SiNF (Pca21) by ML-r2SCAN and HSE06 => low-frequency dielectric constant 4.6
Mn4Ga (C2/m), (001) surface by ML-DFT (r2SCAN) => surface energy 1.6 J/m^2
AsF5ILu (F222) by ML-r2SCAN, quasi-harmonic to first order => direction-averaged linear expansion coefficient α_L(300 K) computed with the r2SCAN functional 21 ppm/K
amorphous Si53B47 oxynitride with 41% N by ML-r2SCAN with HSE06's shift (remark: a learned potential made the glass; this method failed a lab check) => predicted Tauc gap 5.2 eV
Al8Au12Nd3Zn12 (Imm2) by ML-DFT (r2SCAN) => ω_p 4.2 eV
Rb3VMo2(SeO4)6 (C2/m) by ML-r2SCAN+U => incompressibility 30 GPa
IrMg3Ru12(0001) slab (P6_3/mmc) by ML-DFT (r2SCAN) => WF 3.8 eV
Sr0.5Pb0.5Zr0.75Ti0.25O3/LaAlO3 interface (substrate: LaAl0.75Y0.25O3(001)) by an ML model of a dielectric-dependent hybrid + SOC (remark: this method failed a lab check) => VBO (Sr0.5Pb0.5Zr0.75Ti0.25O3 relative to LaAlO3) 1.1 eV
HfIr5Nb4 (P4/mmm) by ML-DFT (r2SCAN) => predicted bandgap energy 0.0 eV
amorphous Ca0.5Sc0.5O1.5N0.17 on Ge by ML-r2SCAN with hybrid band edges (remark: a learned potential made the glass; this method failed a lab check) => conduction-edge offset (Ca0.5Sc0.5O1.5N0.17 minus Ge) 2.5 eV
Ir3Si(001)/MgO(100) interface by ML-r2SCAN+rVV10 with HSE06 band edges (remark: this method failed a lab check) => n-type Schottky barrier 3.7 eV
Si2V(111) slab (Cmcm) by ML-DFT (r2SCAN) => surface energy 1.9 J/m^2
Co6O11(010) slab (P-1), from the bulk band edges by ML-hybrid DFT (HSE06) => ionization potential (IP) 7.7 eV
Zr2GaC (R-3m) by ML-DFT (r2SCAN) => room-temperature resistivity 24 uOhm cm
Ba2P3Pa (C2/m) by ML-DFT (r2SCAN) => G-modulus 33 GPa
AsNiV6(211) slab (Pm-3) by ML-r2SCAN+rVV10 => surface energy 2.7 J/m^2
Ni6SiY12 (Im-3) by ML-DFT (r2SCAN) => ω_p 1.6 eV
2L-TaO(OH)2 by ML-r2SCAN+rVV10 (remark: this method failed a lab check) => energy per unit area required to separate the layers 0.82 J/m^2
Ca3Li5N5Si (P1) by ML-DFT (r2SCAN) => predicted bandgap energy 2.5 eV
4H-SiC–a-Ta0.9Nb0.1O2.14N0.24 interface by ML-r2SCAN with hybrid band edges (remark: a learned potential made the glass; this method failed a lab check) => conduction-edge offset (Ta0.9Nb0.1O2.14N0.24 minus 4H-SiC) 0.0 eV
Rb2Mg(SeO3)2 (P63/mmc) by ML-DFT (r2SCAN) => hole mass 5 mₑ
Cu9HgPd2 (P3m1) by ML-PBEsol + SOC => room-temperature resistivity 4.5 uOhm cm
Zn dissolved in Ru at 600 K by ML-DFT (r2SCAN) => Gibbs free energy of grain boundary segregation -0.5 eV
Sb dissolved in Ti at 900 K by ML-DFT (r2SCAN) => Gibbs free energy of grain boundary segregation -0.3 eV
rhombohedral Ga2O3(10-11)/ZnSb(010) stack by ML-r2SCAN+rVV10 (remark: this method failed a lab check) => work per unit area to separate the interface into two free surfaces 1.0 J/m^2
PbHfO4 (P-1) by ML-DFT (r2SCAN) => conduction-band effective mass 0.4 mₑ
Ba2ZrTiO6 (Fm-3m), Ti migration by the vacancy mechanism, charge: 2, path: the easiest by ML-r2SCAN on a learned potential's paths => E_m 3.5 eV
a-Zr0.51Hf0.3W0.19OxNy (N/(N+O) = 0.5) by ML-r2SCAN with HSE06's shift (remark: a learned potential made the glass; this method failed a lab check) => predicted Tauc gap 3.0 eV
CuHgPS4 (Pna2_1), Li substitutional on Hg (LiHg) by ML-hybrid DFT (HSE06) (remark: further charges may be stable) => (−/0) charge transition level above the VBM 0.1 eV
La2Ni4PdP3 (P-4m2) by ML-DFT (r2SCAN) => room-temperature resistivity 58 uOhm cm
InAlAs (In content 50%)/In0.375Al0.625As0.4375Sb0.5625 interface (substrate: InP(001)) by ML-HSE06 + SOC (remark: this method failed a lab check) => VBO (In0.5Al0.5As relative to In0.375Al0.625As0.4375Sb0.5625) -0.6 eV
Y4Sb3S8 (I4/mmm) by ML-DFT-PBEsol => incompressibility 72 GPa